Crystal & Theory & Schottky barrier height for electrons [eV] \\
\hline
film of Cu (111) on TiO$_{2}$ (001) (brookite structure) & ML-r2SCAN+rVV10 with HSE06 band edges & 0.5 \\
Pd(111) on Bi2O3(−101) (bismite structure) & ML-r2SCAN+rVV10 with HSE06 band edges & 1.9 \\
film of Mo (110) on Sr-terminated SrHfO$_{3}$ (101) (orthorhombic perovskite structure) & ML-r2SCAN+rVV10 with HSE06 band edges & 1.8 \\
Bi(0001) on KBr(001) (rock salt structure) & ML-r2SCAN+rVV10 with HSE06 band edges & 2.8 \\
film of Mo (110) on ZnF$_{2}$ (110) (rutile structure) & ML-r2SCAN+rVV10 with HSE06 band edges & 1.6 \\
film of AgMg (110) on Li$_{3}$PO$_{4}$ (010) (lithiophosphate structure) & ML-r2SCAN+rVV10 with HSE06 band edges & 3.5 \\
film of W (110) on SnO (001) (litharge structure) & ML-r2SCAN+rVV10 with HSE06 band edges & -0.1 \\
film of Al (111) on CaZrO$_{3}$ (001) (orthorhombic perovskite structure) & ML-r2SCAN+rVV10 with HSE06 band edges & 1.2 \\
film of CoAl (110) on La$_{2}$O$_{3}$ (0001) (A-type sesquioxide structure) & ML-r2SCAN+rVV10 with HSE06 band edges & 2.1 \\
film of Be (0001) on KCl (001) (rock salt structure) & ML-r2SCAN+rVV10 with HSE06 band edges & 4.4 \\
film of CuPd (110) on YTaO$_{4}$ (−111) (M′-fergusonite structure) & ML-r2SCAN+rVV10 with HSE06 band edges & 2.2 \\
Zn(0001) on La2SiO5(−101) (X1 oxyorthosilicate structure) & ML-r2SCAN+rVV10 with HSE06 band edges & 2.7 \\
film of Pt$_{3}$Sn (111) on YF$_{3}$ (001) (β-YF3 structure) & ML-r2SCAN+rVV10 with HSE06 band edges & 5.0 \\
film of Fe (110) on CaSnO$_{3}$ (001) (orthorhombic perovskite structure) & ML-r2SCAN+rVV10 with HSE06 band edges & 0.3 \\
Cr(110) on Sr-ended SrSnO3(010) (orthorhombic perovskite structure) & ML-r2SCAN+rVV10 with HSE06 band edges & 0.0 \\
film of Zn (0001) on Ta$_{2}$O$_{5}$ (111) (B-type pentoxide structure) & ML-r2SCAN+rVV10 with HSE06 band edges & 0.8 \\
film of W (110) on Bi$_{2}$O$_{3}$ (−101) (bismite structure) & ML-r2SCAN+rVV10 with HSE06 band edges & 1.3 \\
film of Mo (110) on BaO (110) (rock salt structure) & ML-r2SCAN+rVV10 with HSE06 band edges & 0.0 \\
Al(111) on Ca-ended CaSnO3(010) (orthorhombic perovskite structure) & ML-r2SCAN+rVV10 with HSE06 band edges & -0.1 \\
film of Hf (0001) on ThO$_{2}$ (111) (fluorite structure) & ML-r2SCAN+rVV10 with HSE06 band edges & 1.5 \\
film of Ni (001) on LaGaO$_{3}$ (100) (orthorhombic perovskite structure) & ML-r2SCAN+rVV10 with HSE06 band edges & 2.0 \\
film of Cd (0001) on V$_{2}$O$_{5}$ (001) (shcherbinaite structure) & ML-r2SCAN+rVV10 with HSE06 band edges & 0.5 \\
Ru(0001) on LiTaO3(10−10) (lithium niobate structure) & ML-r2SCAN+rVV10 with HSE06 band edges & 1.6 \\
film of Zn (0001) on Ca-terminated CaSnO$_{3}$ (010) (orthorhombic perovskite structure) & ML-r2SCAN+rVV10 with HSE06 band edges & 0.6 \\
Ni(111) on BaWO4(101) (scheelite structure) & ML-r2SCAN+rVV10 with HSE06 band edges & 2.5 \\
film of La (001) on LaScO$_{3}$ (010) (orthorhombic perovskite structure) & ML-r2SCAN+rVV10 with HSE06 band edges & 1.6 \\
film of Pb (111) on BaF$_{2}$ (110) (fluorite structure) & ML-r2SCAN+rVV10 with HSE06 band edges & 3.8 \\
film of CuZn (110) on ZrO2-terminated BaZrO$_{3}$ (001) (cubic perovskite structure) & ML-r2SCAN+rVV10 with HSE06 band edges & 1.8 \\
film of Re (0001) on YPO$_{4}$ (100) (zircon structure) & ML-r2SCAN+rVV10 with HSE06 band edges & 3.6 \\
Os(0001) on CaO(110) (rock salt structure) & ML-r2SCAN+rVV10 with HSE06 band edges & 2.3 \\
Mo(110) on GaN(10−10) (wurtzite structure) & ML-r2SCAN+rVV10 with HSE06 band edges & 1.1 \\
film of Tl (0001) on CaSnO$_{3}$ (001) (orthorhombic perovskite structure) & ML-r2SCAN+rVV10 with HSE06 band edges & 0.7 \\